Estimates from a network trained on simulations (not calculations).

Crystal & Functional & Remark & Result \\
\hline
a-Ge23S43Se34 & ML-r²SCAN+D3 & a learned potential made the glass & estimated gap without tail states 2.10 eV \\
a-Si0.57Y0.23Mg0.2O1.685 & ML-hybrid DFT (HSE06) & a learned potential made the glass & estimated gap with tail states 5.69 eV \\
amorphous As68Y32 oxide & ML-hybrid DFT (HSE06) & a learned potential made the glass & estimated gap with tail states 4.70 eV \\
a-YSiTiOxNy (Y:Si:Ti = 51:45:4, O:N = 72:28) & ML-DFT (r2SCAN) & a learned potential made the glass & estimated gap with tail states 2.97 eV \\
amorphous Ge58S7Se35 & ML-hybrid DFT (HSE06) & a learned potential made the glass & estimated gap without tail states 1.65 eV \\
a-Hf0.49Mg0.44Si0.07O1.56 & ML-DFT (r2SCAN) & a learned potential made the glass & estimated gap with tail states 4.10 eV \\
amorphous La44Al29Si17Ti10 oxide & ML-DFT (r2SCAN) & a learned potential made the glass & estimated gap with tail states 3.81 eV \\
amorphous Pt53La41Sr6 oxide & ML-DFT (r2SCAN) & a learned potential made the glass & estimated gap with tail states 2.87 eV \\
amorphous Si67Ta23Ti10 oxynitride with 39% N & ML-DFT (r2SCAN) & a learned potential made the glass & estimated gap with tail states 2.11 eV \\
a-As24Ge15S61 & ML-hybrid DFT (HSE06) & a learned potential made the glass & estimated gap without tail states 2.90 eV \\
a-Ge18Se10Si6Te66 & ML-r²SCAN+D3 & a learned potential made the glass & estimated gap without tail states 1.04 eV \\
amorphous Si10Sb5Te75S10 & ML-r²SCAN+D3 & a learned potential made the glass & estimated gap without tail states 1.03 eV \\
a-Al0.51Si0.41Sc0.08O1.705 & ML-DFT (r2SCAN) & a learned potential made the glass & estimated gap with tail states 4.35 eV \\
a-Ge18Se65Te17 & ML-hybrid DFT (HSE06) & a learned potential made the glass & estimated gap without tail states 2.01 eV \\
a-Ga54Se25Te21 & ML-r²SCAN+D3 & a learned potential made the glass & estimated gap without tail states 1.67 eV \\
a-As23Ge29Se31Te17 & ML-r²SCAN+D3 & a learned potential made the glass & estimated gap without tail states 1.25 eV \\
a-SiLaTaOxNy (Si:La:Ta = 61:20:19, O:N = 80:20) & ML-hybrid DFT (HSE06) & a learned potential made the glass & estimated gap with tail states 4.11 eV \\
a-LaSiTaOxNy (La:Si:Ta = 47:34:19, O:N = 77:23) & ML-DFT (r2SCAN) & a learned potential made the glass & estimated gap with tail states 3.20 eV \\
a-As46Ge17Se32Te5 & ML-r²SCAN+D3 & a learned potential made the glass & estimated gap without tail states 1.39 eV \\
a-Si0.51Sc0.25La0.24O1.755 & ML-hybrid DFT (HSE06) & a learned potential made the glass & estimated gap with tail states 5.72 eV \\
a-Si0.78La0.22O1.89 & ML-hybrid DFT (HSE06) & a learned potential made the glass & estimated gap with tail states 5.83 eV \\
a-Ga6Ge34Sb26Se34 & ML-r²SCAN+D3 & a learned potential made the glass & estimated gap without tail states 1.18 eV \\
amorphous Ta64Ti24Si12 oxide & ML-hybrid DFT (HSE06) & a learned potential made the glass & estimated gap with tail states 4.38 eV \\
amorphous Al58Sr25Si11Ta6 oxide & ML-DFT (r2SCAN) & a learned potential made the glass & estimated gap with tail states 4.17 eV \\